{"formula": "MgBi4Ru2", "sg": "R-3m", "case": "(02-21) surface", "xc": "ML-DFT-r2SCAN", "surface energy [J/m²]": 0.55}
{"formula": "Mo5Si3 on AlN(0001)", "xc": "ML-r2SCAN with HSE06 band edges", "remark": "this method failed a lab check", "electron barrier [eV]": 2.44}
{"formula": "LiTaO3 (10−10) (lithium niobate type) covered by Nb (110)", "xc": "ML-r2SCAN+rVV10 with HSE06 band edges", "electron barrier [eV]": 0.84}
{"formula": "(112) Tl2PbSnIBrCl4 surface", "sg": "No. 2", "xc": "ML-r2SCAN+rVV10", "surface energy [J/m²]": 0.23}
{"formula": "Ba2Zr2VSb3O16", "sg": "No. 12", "xc": "ML-DFT-r2SCAN", "electronic permittivity": 3.81}
{"formula": "(110) LiGaSn surface", "sg": "No. 216", "xc": "ML-r2SCAN+rVV10", "work function [eV]": 4.05}
{"formula": "Au2Ga contact to Ge (110)", "xc": "ML-DFT-r2SCAN", "interface energy [J/m²]": 0.45}
{"formula": "RbLi2Sb", "sg": "Fm-3m", "xc": "ML-r2SCAN+rVV10", "mean lattice thermal conductivity with one isotope of each element at 300 K by the Boltzmann equation in r2SCAN [W/(m K)]": 2.49}
{"formula": "Ba4FeNbO8", "sg": "No. 193", "case": "for T = 300 K", "xc": "ML-r2SCAN+U", "isotopically pure lattice thermal conductivity [W/(m K)]": 2.67}
{"formula": "Hg2ZnS3", "sg": "Cmc21", "case": "N on Zn's site, in the growth that favours it most", "xc": "ML-r2SCAN with HSE06 band edges", "remark": "further charges may be stable", "formation energy with Fermi level in mid gap [eV]": 3.03}
{"formula": "BaCaGa4Si4O16", "sg": "No. 147", "xc": "ML-r2SCAN+rVV10", "bulk modulus [GPa]": 89}
{"formula": "(010) Ir3Zn5 surface", "sg": "No. 65", "xc": "an ML model of the study of adsorption in HSE06 (starting from r2SCAN's structures)", "adsorption energy of H by HSE06 [eV]": -0.63}
{"formula": "barium gadolinium fluoride (BaGdF5)", "sg": "No. 15", "case": "fluorine vacancy (V_F)", "xc": "ML-r2SCAN with HSE06 band edges", "remark": "further charges may be stable", "transition level above valence band (0/-1) [eV]": 8.19}
{"formula": "cubic TaIr3 (100)/monoclinic ZrSe3 (001)", "xc": "ML-r2SCAN+rVV10", "remark": "this method failed a lab check", "work of separation [J/m²]": 2.30}
{"formula": "Ir5Mg3", "sg": "C2/c", "case": "(10-1) surface", "xc": "ML-DFT-r2SCAN", "surface energy [J/m²]": 1.85}
{"formula": "β-(AlxGa1−x)2O3 (x = 0.625)/β-(AlxGa1−x)2O3 (x = 0.375) heterostructure (substrate: β-Al0.5Ga1.5O3(010))", "xc": "an ML model of a dielectric-dependent hybrid with spin–orbit coupling", "remark": "this method failed a lab check", "electron barrier from the first layer into the second [eV]": -0.54}